Machine-learning estimates, not calculations

surrogate HSE06 run on In0.5Ga0.5As, with In and Ga in alternate (001) planes (the real alloy is mostly random), complex of Ni at a Ga site and a vacancy on the In site finished: complex binding energy with E_F at the valence band's top = 0.54 eV
ML-predicted HSE06 run on hexagonal La2O3, one Te atom in place of a host O atom with a single Ag atom replacing La as its nearest neighbour (remark: shallow levels aren't counted) finished: energy of the +4/+2 transition above the valence band top = 1.27 eV
ML-HSE06 run on cubic Y2O3 [Ia-3], Lu on Y's site next to Zr on Y's site finished: complex binding energy, Lu_Y(+1) + Zr_Y(+1) → Lu_Y–Zr_Y(+2) = -0.09 eV
estimated HSE06 run on C-type Sc2O3, Lu on Sc's site next to interstitial C finished: binding energy (positive if they attract) (Lu_Sc(0) + C_i(-1) → Lu_Sc–C_i(-1)) = 0.17 eV
surrogate HSE06 run on zinc-blende GaP, Mg at a site normally held by Ga and an interstitial Fe atom on neighbouring sites finished: charge-neutral pair binding energy = 1.76 eV
surrogate HSE06 run on InGaZnO4 [P2/m], nearest-neighbour configuration of the K-on-Zn substitution and one B atom in place of a host In atom, an ordered alloy finished: Fermi-level-dependent binding energy at the conduction band's bottom = 0.7 eV
ML-HSE06 run on tetragonal SrTiO3, first-neighbour pair formed by Be at a site normally held by Sr and an extra Cl atom between lattice sites finished: pair binding energy at total charge +2 = 0.84 eV
ML-HSE06 run on 4H-SiC, As_Si-Nb_Si complex finished: binding energy (positive if they attract) (As_Si(+1) + Nb_Si(0) → As_Si–Nb_Si(+1)) = 0.07 eV
ML-estimated HSE06 run on SiO2 [P3221], interstitially diffusing C with charge -2, α-quartz finished: long-range migration barrier = 2.1 eV
ML-predicted HSE06 run on β-Ga2O3, Sc-on-Ga substitution immediately neighbouring an interstitial Be atom (remark: shallow levels aren't counted) finished: charge transition level (+2/0) below the conduction band minimum = 0.18 eV
ML-predicted HSE06 run on HfZrO4 [Pc], nearest-neighbour pair of a single Ta atom replacing Hf and Li on the Hf sublattice, an ordered alloy finished: fixed-charge binding energy for Li_Hf(-3) + Ta_Hf(-3) → Li_Hf–Ta_Hf(-6) = -0.99 eV
ML-predicted HSE06 run on zinc-blende BN, nearest-neighbor pair of a Li interstitial and a Si atom occupying a N site (remark: shallow levels aren't counted) finished: transition level above valence band (+1/0) = 1.48 eV
estimated HSE06 run on zinc-blende GaAs, nearest-neighbour configuration of In substituting for Ga and one Nb atom in place of a host Ga atom finished: binding energy (positive if they attract) (between neutral defects) = 0.06 eV
ML-estimated HSE06 run on wurtzite GaN [P63mc], niobium on the gallium site paired with oxygen in place of one nitrogen atom (remark: shallow levels aren't counted) finished: E(+3/+2) − E_VBM = 1.29 eV
surrogate HSE run on monoclinic HfO2 [P21/c], C on O's site next to interstitial vanadium (V, which isn't a vacancy) finished: binding energy Eb for (C_{O}-vanadium_{i})[+] formed from C_{O}[-] + vanadium_{i}[2+] (energy released on pairing) = 2.75 eV
estimated HSE06 run on beta-Si3N4 [P63/m], Sr-on-Si substitution directly beside substitutional S on the N site (remark: shallow levels aren't counted) finished: E(-1/-3) − E_VBM = 5.52 eV
estimated HSE06 run on α-Al2O3, interstitial Mn as a nearest neighbour of Y on the Al sublattice finished: reaction energy gain for Y_Al(0) + Mn_i(0) → Y_Al–Mn_i(0) = 0.35 eV
ML-predicted HSE06 run on cubic diamond (C), Sn_C-O_i complex finished: binding energy in the neutral charge state = 0.55 eV
ML-HSE06 run on ZnSe [F-43m], Ag_Zn + V_Zn complex, q = -2, zinc-blende finished: migration barrier = 1.43 eV
ML-predicted HSE06 run on diamond cubic Si [Fd-3m], chlorine interstitial next to a H_i interstitial finished: binding energy with the Fermi level at the valence band's top = 0.13 eV
ML-estimated HSE06 run on zinc-blende CdTe, missing Te atom paired with an extra, interstitial Be atom (remark: shallow levels aren't counted) finished: position of the +1/0 level above the VBM = 1.43 eV
surrogate r2SCAN run on SiGe [F-43m], migration of interstitial beryllium, ordered zinc-blende, charge 0 finished: diffusion barrier = 0.64 eV
ML-estimated r2SCAN run on HfSiO4 [I41/amd], migration of interstitial Nb, zircon-type, charge +2 finished: kinetic barrier to long-range diffusion = 0.53 eV
estimated r2SCAN run on TiO2, Ga_O-V_O pair [+1], anatase finished: rate-limiting migration barrier = 2.4 eV